Properties predicted by machine learning for real and hypothetical materials (not calculations):

1. Fe₂SiO [Pnma]: ML-r2SCAN bulk modulus B0 137 GPa
2. junction between Ga₀.₁₈₇₅Al₀.₈₁₂₅As and Ge₀.₅₃₁₂₅Si₀.₄₆₈₇₅, coherently strained to (110)-oriented AlAs₀.₉₃₇₅Sb₀.₀₆₂₅: ML-HSE06+SOC (remark: this method failed a lab check) valence-band edge of Al₀.₈₁₂₅Ga₀.₁₈₇₅As above that of Si₀.₄₆₈₇₅Ge₀.₅₃₁₂₅ -0.79 eV
3. Rb₆TiPtPb₉Au₂ [P-1]: ML-r2SCAN hole effective mass mp* 1.06 m₀
4. GaNi₃Te₆ [Pmn2₁]: ML-r²SCAN+U estimated band-gap energy 0.00 eV